This document contains no calculations or measurements, only machine-learned estimates of what each named method would give. Some random noise has been added.

For an interface holding 10.5 hydrogen atoms per square nanometre between Co(0001) and BaO(001) (remark: this method failed a lab check: a work of adhesion's change between two substrates), we find the surrogate r2SCAN+rVV10 relaxed separation work to be 0.7 J m-2.
Within surrogate r²SCAN, the separation energy per unit area (after relaxation, impurity kept on the side that minimizes the energy) for B-ended YB2(0001) covered first with 6.4 atoms of fluorine per square nanometre and then with NiAl(110) (remark: not checked against measurements) comes to 1.7 J m-2.
Surrogate r²SCAN | Co(0001) on baddeleyite-structured ZrO2(001) with 2.5 carbon atoms per square nanometre trapped beneath the film (remark: not checked against measurements) | relaxed separation work | 1.6 J m-2
If surrogate r2SCAN+rVV10 is used for Cu(111) in contact with YTaO4(010) across an interface containing 1.0e15 atoms/cm² of manganese (remark: this method failed a lab check: a work of adhesion's change between two substrates), the resulting work of separation is 1.3 J m-2.
Based on surrogate r²SCAN, the relaxed work of adhesion for the Rh(111)/ThO2(111) boundary decorated with a sheet density of 9.2e14 oxygen atoms per cm² (remark: not checked against measurements) is estimated at 0.9 J m-2.
The table lists the surrogate r2SCAN+rVV10 relaxed work of adhesion for an overlayer of Ni(001) on N-ended ε-TaN-structured TaN(11-21) with an amount of nitrogen equivalent to 1/2 ML at the buried interface (remark: this method has passed no lab check, and failed one on pairs that react) as 2.5 J m-2.
As for the Ir(111)/YF3(111) junction incorporating chlorine at 0.83 monolayer coverage (remark: this method failed a lab check: a work of adhesion's change between two substrates), the relaxed film-substrate work of separation with surrogate r2SCAN+rVV10 comes out at 0.6 J m-2.
The relaxed work of separation (impurity left on the energetically preferred surface) that surrogate r²SCAN assigns to YOF(0001) covered first with carbon at 3/4 monolayer coverage and then with Pd(001) (remark: not checked against measurements) is 0.2 J m-2.
Here the separation energy per unit area (after relaxation, impurity kept on the side that minimizes the energy) for the Pt(001)/Pd-ended PdCoO2(0001) interface with 10.9 oxygen atoms per square nanometre (remark: this method has passed no lab check, and failed one on pairs that react) is given by surrogate r2SCAN+rVV10 as about 3.0 J m-2.
